Machine-learning estimates, not calculations

| Formula | Functional | Remark | Result |
|---|---|---|---|
| Fd-3m LuRh2(100)/Pnma SrCO3(101) | ML-estimated r2SCAN+rVV10 | this method failed a lab check: work of separation | work of interfacial separation 1.37 J/m2 |
| CuPd(110) on a WSi2(101) substrate | ML-estimated r2SCAN+rVV10 | this method has passed no lab check, and failed one on pairs that react | work of separation (WoS) 3.88 J/m2 |
| P6_3/mmc Ru(0001)/R-3m KLuS2(0001) | ML-estimated r2SCAN+rVV10 | this method failed a lab check: work of separation | work of interfacial separation 0.46 J/m2 |
| Pbcn FeAl3Si2(110) on P6/mmm NbAu2(10-10) | ML-estimated r2SCAN+rVV10 | - | work of interfacial separation 4.2 J/m2 |
| Fm-3m KCl(100)/I-42d CdGeAs2(101) | ML-estimated r2SCAN+rVV10 | - | work of interfacial separation 0.23 J/m2 |
| P6_3/mmc Ru(10-10)/R-3m TlSbTe2(0001) | ML-estimated r2SCAN+rVV10 | this method failed a lab check: work of separation | work of interfacial separation 1.33 J/m2 |
| P4/mmm CoPt(101)/Cmcm Fe3Al2Si4(001) | ML-estimated r2SCAN+rVV10 | - | work of interfacial separation 3.98 J/m2 |
| Fm-3m TbTe(100)/Fm-3m Mg2Ge(110) | ML-estimated r2SCAN+rVV10 | this method failed a lab check: work of separation | work of interfacial separation 0.94 J/m2 |
| P6_3/mmc Ti2AlN(0001)/Pnna BiNbO4(010) | ML-estimated r2SCAN+rVV10 | this method failed a lab check: work of separation | work of interfacial separation 3.46 J/m2 |
| Fm-3m VN(100) on P63/mcm Y5Si3(0001) | ML-estimated r2SCAN+rVV10 | - | work of interfacial separation 1.63 J/m2 |
| Pm-3m TiRe(100)/C2/m In2Si2O7(010) | ML-estimated r2SCAN+rVV10 | this method failed a lab check: work of separation | work of interfacial separation 3.1 J/m2 |
| P63/mmc Cd(10-10) on R-3m SrSn2As2(0001) | ML-estimated r2SCAN+rVV10 | - | work of interfacial separation 0.57 J/m2 |
| P4_2/mnm IrO2(100)/Fm-3m Co2MnGa(110) | ML-estimated r2SCAN+rVV10 | - | work of interfacial separation 3.65 J/m2 |
| Pn-3m SiC2N4(110)/P2_1/c LaTaO4(001) | ML-estimated r2SCAN+rVV10 | - | work of interfacial separation 0.77 J/m2 |
| Pbam Ru5Si3(110)/Pm-3m NbIr3(110) | ML-estimated r2SCAN+rVV10 | - | work of interfacial separation 5.74 J/m2 |
| Im-3m Li(100)/F-43m GaN(110) | ML-estimated r2SCAN+rVV10 | this method failed a lab check: work of separation | work of interfacial separation 1.99 J/m2 |
| Pm-3m PrMg(100) on P63/mmc BaAgP(10-10) | ML-estimated r2SCAN+rVV10 | this method failed a lab check: work of separation | work of interfacial separation 1.35 J/m2 |
| Pm-3m LaPd3(111)/Pm-3m LaB6(111) | ML-estimated r2SCAN+rVV10 | - | work of interfacial separation 2.83 J/m2 |
| R-3 BaSnF6(01-12)/Fm-3m K2Te(111) | ML-estimated r2SCAN+rVV10 | - | work of interfacial separation 0.32 J/m2 |
| Fm-3m YB12(110) on F-43m ZnS(110) | ML-estimated r2SCAN+rVV10 | this method failed a lab check: work of separation | work of interfacial separation 1.71 J/m2 |
| Fm-3m Ca(100)/I4_1/amd ZrSiO4(110) | ML-estimated r2SCAN+rVV10 | this method failed a lab check: work of separation | work of interfacial separation 1.18 J/m2 |
| Fm-3m InTe(110)/Pnma SnSe(100) | ML-estimated r2SCAN+rVV10 | this method failed a lab check: work of separation | work of interfacial separation 0.41 J/m2 |
| P2_1/m Nb2Se3(10-1)/P4_2/nmc HfO2(001) | ML-estimated r2SCAN+rVV10 | this method failed a lab check: work of separation | work of interfacial separation 0.37 J/m2 |
| Pnma CoB(001)/4H SiC(0001)A | ML-estimated r2SCAN+rVV10 | this method failed a lab check: work of separation | work of interfacial separation 4.89 J/m2 |